Estimates, from a fitted model

Columns: ML-estimated band gap [eV]; ML-estimated Debye temperature θ_D [K]; ML-estimated thermal conductivity [W m⁻¹ K⁻¹]; ML-estimated bulk modulus [GPa]; ML-estimated melting point [kelvins]
TlGaO2: 3.16 242 2.64 67 1217
LuW2O7 (lutetium tungsten oxide): 3.99 281 2.72 58 1514
Cd0.192Mg0.008B2.4Ag0.4Te4: 1.20 183 2.04 30 942
HoBi1.2B0.8ClO4 (space group P4/mmm): 3.03 312 1.59 90 1424
AgP2Te6Zr: 0.75 153 1.36 26 961
YLu2ClO4: 5.68 339 4.14 100 2358
La3MnInSe7 (lanthanum manganese indium selenide): 1.71 217 0.87 52 1522
NaGd0.4La0.6Te2 (sodium gadolinium lanthanum telluride): 2.11 181 1.14 30 1467